# Estimates from a network trained on simulations

| Crystal | Space group | Method | Elastic constant (C13) [GPa] |
|---|---|---|---|
| Al2V | Pnma, no. 62 | ML-r²SCAN | 48 |
| Al3Cu2PdMg3 | I4/mmm, no. 139 | ML-r²SCAN | 71 |
| MoCo7Fe8Ca7P15 | I-4m2, no. 119 | ML-r²SCAN | 50 |
| HfCa9Si2Te5O10 | P-421m, no. 113 | ML-r²SCAN | 35 |
| V4Sc2Ge3C3 | C2/c, no. 15 | ML-r²SCAN | 98 |
| Sr6InTe2Pd10Pt3 | I4/mmm, no. 139 | ML-r²SCAN | 58 |
| Ga2Pd7Ca3 | R-3m, no. 166 | ML-r²SCAN | 72 |
| DyC6N9 | Cmcm, no. 63 | ML-r²SCAN | 23 |
| Sc4Ge3In | P4/mmm, no. 123 | ML-r²SCAN | 54 |
| Zn2CdMgSe4 | I-42m, no. 121 | ML-r2SCAN+rVV10 and r2SCAN | 50 |
| La3C2 | R-3m, no. 166 | ML-r²SCAN | 16 |
| Au2CaSr2 | P4/mbm, no. 127 | ML-r²SCAN | 31 |
| ScAu4In | I-4 | ML-r²SCAN | 98 |
| Sn3PdCu2La3 | P-62m, no. 189 | ML-r²SCAN | 57 |
| Pt4Fe6ScHf3 | Cm, no. 8 | ML-r²SCAN | 120 |
| Si13H23N3O3 | Pbam, no. 55 | ML-r2SCAN+rVV10 | 10 |
| Zr8Ga16RhAu7 | Immm | ML-r²SCAN | 95 |
| BiMg2CaP | P3m1, no. 156 | ML-r2SCAN+rVV10 | 25 |
| EuCuAgCl6 | P-1, no. 2 | ML-r2SCAN+U | 20 |
| IrCo4Ta5 | P4/mmm, no. 123 | ML-r²SCAN | 189 |
| Ga2ZnCuO4 | P-6m2, no. 187 | ML-r²SCAN | 101 |
| VNd2KO6 | C2/m, no. 12 | ML-r²SCAN | 63 |
| ZnH2O | P3m1, no. 156 | ML-r²SCAN | 19 |
| Mo2WTi3B4 | Amm2, no. 38 | ML-r²SCAN | 138 |